Provenance: each value below was estimated by a machine-learned model emulating the named method, and none was calculated or measured. Some random noise has been added.

Note that the ML-predicted r2SCAN solute segregation energy (energy with the dopant at its preferred interface site less that with it in the semiconductor) for one Sn atom in place of a host Si atom at the plane of contact between VGe2 (CrSi2 type) and SiGe(001) (remark: an idealized interface) is -0.19 eV.
Estimated interface segregation energy (referenced to the dopant inside the semiconductor, negative if the best interface site attracts it) for the Ni2B/Si(111) interface with a substitutional P atom (remark: an idealized interface) (ML-predicted r2SCAN): about -1.0 eV.
Within ML-predicted r2SCAN, the segregation energy (best interface site versus semiconductor bulk, negative values favour pile-up) for an extra S atom between lattice sites at the boundary between Si(111) and a film of Ni3Sn4 (relaxed from COD 2106093) (remark: an idealized interface) comes to -2.70 eV.
Going by ML-predicted r2SCAN, the dopant segregation energy for the Sb-on-Si substitution at the interface of Gd3Si5 on SiGe(110) (remark: an idealized interface) should be -1.7 eV.
The ML-predicted r2SCAN value of the segregation energy per atom (most stable interface position minus a position inside the semiconductor) for O at an interstitial site at the amorphous Zr0.9Y0.1O1.95/Si(001) interface (remark: an idealized interface; a learned potential made the glass) is about -1.6 eV.
The ML-predicted r2SCAN functional places the bulk-to-interface transfer energy (dopant energy at the best interface site minus that in the semiconductor) for one Ag atom in an interstitial position in the interfacial region of VSi2/Ge(001) (remark: an idealized interface) at -2.4 eV.
Question: For the Cr3Ge/Ge(111) heterointerface hosting interstitial N (remark: an idealized interface), what is the interface segregation energy in ML-predicted r2SCAN? Answer: about -1.6 eV.
Next is a single Pd interstitial placed at the Pt-on-Si(111) interface (remark: an idealized interface), where ML-predicted r2SCAN puts the segregation energy per dopant atom at -2.7 eV.
Turning to Mg at a site normally held by Si at the plane of contact between VGe2 and Si(110) (remark: an idealized interface), the ML-predicted r2SCAN best-site segregation energy (interface minus semiconductor interior) amounts to -2.6 eV.
The short answer is that the ML-predicted r2SCAN interface segregation energy (lowest-energy interface site minus semiconductor bulk site) for Te on a host lattice site located at the Si(001)/CaGe boundary (remark: an idealized interface) is -2.7 eV.
Q: What is the ML-predicted r2SCAN segregation energy (energy change on moving the dopant from inside the semiconductor to its most stable interface site) for an interface between Pt2Si and Si(111) containing the Be-on-Si substitution (remark: an idealized interface)? A: -0.7 eV.
The predicted interfacial segregation energy (energy at the preferred interface site, taking the semiconductor interior as zero) for VN (rock salt) on Si(110) with the Cr_i defect at the interface (remark: an idealized interface), using ML-predicted r2SCAN, is -1.0 eV.
For the segregation energy (final minus initial energy as the dopant leaves the semiconductor interior for the best interface site) for the In_Si substitutional defect at the junction of La (fcc) and SiGe(001) (remark: an idealized interface), the ML-predicted r2SCAN value is about -1.53 eV.
Based on ML-predicted r2SCAN, the segregation energy per dopant atom for one Ni atom in an interstitial position at the boundary between Ge(111) and a film of CoSi2 (fluorite type) (remark: an idealized interface) is estimated at -1.57 eV.
The ML-predicted r2SCAN result for the interface segregation energy (lowest-energy interface site minus semiconductor bulk site) of an interstitial Au atom at the interface between NbB2 and Si(110) (remark: an idealized interface) is -2.74 eV.
The ML-predicted r2SCAN data give the segregation energy (best interface site versus semiconductor bulk, negative values favour pile-up) for the O interstitial at the junction of W and SiGe(110) (remark: an idealized interface) as about -1.1 eV.
